In place of calculations or measurements, all entries below give a machine-learned model's estimate of what the named method would yield. Some random noise has been added.

Checked the ML-predicted HSE06 binding energy (cost of moving the two defects far apart, all species neutral) for N occupying one O site and a single Ru atom replacing Hf on neighbouring sites in polar orthorhombic HfO2 and got 1.96 eV.
The binding energy (energy released when two neutral defects form a neutral pair) for the first-neighbour pair formed by Se at a site normally held by Si and the Cr_Si substitutional defect in Si (Fd-3m), according to ML-predicted HSE06, is 2.5 eV.
When interstitial Zn as a nearest neighbour of interstitial O in germanium is treated with ML-predicted HSE06, the neutral binding energy (referenced to the two isolated neutral defects, positive if pairing is favoured) is 1.0 eV.
Evaluating the binding energy (separated minus paired, all defects neutral) for the P-on-Sb substitution as a nearest neighbour of F at a site normally held by Sb in zinc-blende GaSb with ML-predicted HSE06 gives about 0.43 eV.
Applied to Hf substituting for W directly beside O at a site normally held by S in monolayer WS2, ML-predicted HSE06 gives the pair stabilization energy (energy saved by combining two neutral defects into a neutral complex) as 0.3 eV.
Result for the Co(0001)-on-baddeleyite-type HfO2(111) interface carrying Cl at an areal density of 14.4 nm^-2 (remark: not checked against measurements), ML-predicted r2SCAN level, impurity-modified work of separation: 0.5 J/m².
For Y on the Si sublattice next to the Sr_Si substitutional defect in silicon (remark: all defects neutral), the ML-predicted HSE06 defect-pair binding energy is 2.6 eV.
In this work, the sequential binding energy (energy with which the preformed neutral cluster holds one further neutral interstitial) for silicon containing C at an interstitial site attached to the Mg3V complex at the ML-predicted HSE06 level is 2.6 eV.
Note on a defect pair in BAs (F-43m) with Ti at an interstitial site next to a single Pt atom replacing B: binding energy (neutral pair relative to its separate neutral parts, positive if bound) with ML-predicted HSE06 is about 1.2 eV.
The value we adopt for the ML-predicted HSE06 binding energy (neutral pair relative to its separate neutral parts, positive if bound) of SiGe containing an extra vanadium atom between lattice sites and an interstitial Nb atom as nearest neighbours is 0.6 eV.
For the relaxed work of separation of a layer of TiN(001) on a substrate of Al-ended Ti2AlC(0001) (211 MAX structure) with C at a dose of 9.3e14 cm^-2 sandwiched between them (remark: this method has passed no lab check, and failed one on pairs that react), ML-predicted r2SCAN+rVV10 yields 0.5 J/m2.
